| formula | space group | system | method | remark | result |
|---|---|---|---|---|---|
| Be3WO6 | P21/c | Be migration by the vacancy mechanism, charge: 2, path: the easiest | ML-r2SCAN on a learned potential's paths | - | migration energy 1.62 eV |
| AlP0.4375As0.5625/Ga0.75In0.25As heterojunction, strained to GaAs (001) | - | - | ML-HSE06 with spin–orbit coupling | this method failed a lab check | valence band offset ΔEv (positive if lower in In0.25Ga0.75As) -0.83 eV |
| Na2Y2B2TeO10 (101) | P2_1/c, #14 | - | ML-r2SCAN meta-GGA | - | E_vac − E_VBM 5.73 eV |
| RbNpGa2F12 | P3m1, #156 | - | ML-r2SCAN meta-GGA | - | E_form -3.22 eV per atom |
| SnO(001) with a La3TaO7(100) overlayer | - | - | ML-r2SCAN+rVV10 | this method failed a lab check | work of separation 0.28 J m-2 |
| Si13P13S74 glass | - | - | ML-r2SCAN meta-GGA | a learned potential made the glass | total dielectric constant (electronic + ionic) 5.27 |
| SrPdSn (20-21) | P-62m, #189 | - | ML-r2SCAN meta-GGA | - | work function φ 3.21 eV |
| TiAl(101)/ScPO4(100) (zircon type) | - | - | ML-r2SCAN+rVV10 with HSE06 band edges | - | n-SBH 1.76 eV |
| CsLaTa2O7 | P4/mmm, #123 | - | ML-r2SCAN meta-GGA | - | effective mass of electrons 0.52 m₀ |
| Cs4TeSeO6 | Pnma | - | ML-r2SCAN meta-GGA | - | hole effective mass mp* 11.3 m₀ |
| AuGa2/AlAs(001) metal-semiconductor junction | - | - | ML-r2SCAN meta-GGA | - | interfacial energy 0.73 J m-2 |
| FrY2F7 | Cmmm, #65 | - | ML-r2SCAN meta-GGA | - | compression modulus 70 GPa |
| amorphous SiO2/HfO2 with a mixed-oxide dipole layer (50% Ta, 50% Nb) | - | - | ML-r2SCAN meta-GGA | a learned potential made the glass; this method failed a lab check; the HfO2 is largely crystalline | shift in threshold voltage -0.222 V |
| CdZn3CrON4 (1-31) | P1, #1 | from the bulk band edges | ML-HSE06 hybrid DFT | - | E_vac − E_VBM 5.90 eV |
| Gd2TeAs2Se | P3, #143 | - | ML-r2SCAN+rVV10 | - | predicted band-gap energy 0.08 eV |
| Sr2PbMoO6 | I-4, #82 | - | ML-r2SCAN meta-GGA | - | low-frequency dielectric constant 35.6 |
| V(110)/Ga2O3(01−12) (corundum structure) | - | - | ML-r2SCAN+rVV10 with HSE06 band edges | - | n-SBH 0.46 eV |
| CuBe2YS4 | P2_1, #4 | - | ML-r2SCAN meta-GGA | - | effective mass of electrons 0.77 m₀ |
| LuCd3 | P63/mmc | - | ML-r2SCAN meta-GGA | - | E_form -0.26 eV per atom |
| Ge38As15Se47 glass | - | - | ML-r2SCAN+D3 | a learned potential made the glass | per-atom formation energy -0.09 eV per atom |
| SrTi0.5Zr0.5O3/K0.5Ag0.5Ta0.25Nb0.75O3 heterojunction, strained to LaAlO3 (001) | - | - | an ML model of a dielectric-dependent hybrid with spin–orbit coupling | this method failed a lab check | conduction band offset ΔEc (positive if lower in SrZr0.5Ti0.5O3) -1.36 eV |
| ZnIn2S4 | R-3m | - | ML-r2SCAN+rVV10 | - | average LTC at 300 K excluding isotope scattering, from r2SCAN Boltzmann transport calculations 5.2 W m-1 K-1 |
| In2Si2Sb12Se23S3 | P2_1/c, #14 | - | ML-r2SCAN+rVV10 | - | effective mass of electrons 0.51 m₀ |
| Ba2YGaTe5 | Cmc21 | Fe on Ga's site, in the growth that favours it most | ML-r2SCAN+rVV10 with HSE06 band edges | further charges may be stable | formation energy ΔEf with the Fermi level at the center of the bandgap 0.28 eV |
| LaBi2O4I | P4/mmm | - | ML-HSE06 hybrid DFT | - | high-frequency relative permittivity 5.80 |
| CaHfO3/CaSnO3 heterojunction, strained to LaGaO3 (001) | - | - | an ML model of a dielectric-dependent hybrid with spin–orbit coupling | this method failed a lab check | conduction band offset ΔEc (positive if lower in CaHfO3) -1.98 eV |
| KRbAl6Si2Sb4 | Pm | temperature: 300 | ML-r2SCAN meta-GGA | - | average LTC at 300 K excluding isotope scattering, from r2SCAN Boltzmann transport calculations 1.18 W m-1 K-1 |
| NaAl4W3Re4O27 (101) | P2_1, #4 | - | ML-r2SCAN meta-GGA | - | work function φ 5.57 eV |
| Fr2Rb6Ge8H6Pd3 | I-4m2, #119 | - | ML-r2SCAN meta-GGA | - | hole effective mass mp* 2.27 m₀ |
| Sr3Nb2As4 (110) | C2/c, #15 | - | ML-r2SCAN+rVV10 | - | work function φ 2.76 eV |
| Zr2Al2CN3 (001) | Imm2, #44 | - | an ML model of the study of adsorption in HSE06 (starting from r2SCAN's structures) | - | HSE06 adsorption energy of H -0.65 eV |
| LiFeUO6 | P4_2nm, #102 | - | ML-r2SCAN meta-GGA | - | predicted band-gap energy 0.97 eV |